Approximate values: calculated results with some random noise added.

The approximate HSE06 hybrid DFT data give the binding energy (positive if they attract) (between neutral defects) for a Zr-for-Si substitution neighboring an As-for-Si substitution (Zr_Si–As_Si) in alpha-quartz SiO2 as about -0.2 eV.
Note on an Y-for-Al substitution neighboring a Si-for-Al substitution (Y_Al–Si_Al) in alpha-Al2O3 (R-3c): metastable transition level below conduction band (+1/0) with approximate HSE06 hybrid DFT is 0.75 eV.
Based on approximate r2SCAN meta-GGA, the segregation energy (from the interior of AlAs) for C incorporated on the As sublattice at the AlAs-on-GaAs(001) interface (incorporated dose: 1.56x10^14 at/cm2) is estimated at about -0.1 eV.
For Cu2WS4 on Bi2Se3 (remark: this method failed a lab check: barrier for holes), we find the approximate r2SCAN+rVV10 with HSE06 band edges hole barrier from the lower sheet into the upper to be about -0.4 eV.
The transition level above valence band (-2/-4) obtained with approximate PBE0 for interstitial O next to interstitial O in monoclinic HfO2 (P21/c) (remark: O_i–O_i(-4) may not be converged) is 3.41 eV.
The approximate HSE06 hybrid DFT value of the top of the highest hop in which the guest moves for F migration by the vacancy mechanism in MgO (Fm-3m, rock-salt, on O's site, paired with a vacancy of O, charge +1) (remark: At the highest saddle the closed shell isn't the lowest electronic state) is about 3.4 eV.
Based on approximate HSE06 hybrid DFT, the migration barrier (along [0 0 1]) for K migration by the interstitial mechanism in TiO2 (P42/mnm, rutile, charge +1) is estimated at about 1.19 eV.
We report the approximate HSE06 hybrid DFT segregation energy (from the interior of GaAs) for Sb_As or Sb_P at the In0.5Ga0.5P/GaAs(001) interface (incorporated dose: 1.56x10^14 at/cm2) as about 0.0 eV.
Approximate r2SCAN meta-GGA predicts the segregation energy per defect for the Mo Σ5(310) grain boundary with O at interstitial site 3 to be -2.28 eV.
Method: approximate HSE06 hybrid DFT; property: metastable transition level below conduction band (+1/0); structure: a Ta-for-Hf substitution neighboring a N-for-O substitution (Ta_Hf–N_O) in baddeleyite-type HfO2; value: about 5.2 eV.
Using approximate HSE06 hybrid DFT, we find that the migration barrier (in all three dimensions) for C migration by the vacancy mechanism in Y2O3 (Ia-3, bixbyite, on O's site, paired with a vacancy of O, charge -2) (remark: At the highest saddle the closed shell isn't the lowest electronic state) is about 2.62 eV.
The approximate HSE06 hybrid DFT result for the binding energy (positive if they attract) (F_O(+1) + v_Al(0) → F_O–v_Al(+1)) of an Al vacancy neighboring a F-for-O substitution (V_Al–F_O) in theta-Al2O3 (C2/m) is about 0.5 eV.
For the binding energy (positive if they attract) (Fermi level at the host's own trapped hole's level) for an In-for-Hf substitution neighboring an Al-for-Hf substitution (In_Hf–Al_Hf) in baddeleyite-type HfO2 (remark: the host may rearrange around Al_Hf–In_Hf(+1); a lower state of Al_Hf–In_Hf(+1) may be missing; the host may rearrange around Al_Hf(+1); the host may rearrange around In_Hf(+1)), the approximate HSE06 hybrid DFT value is 1.31 eV.
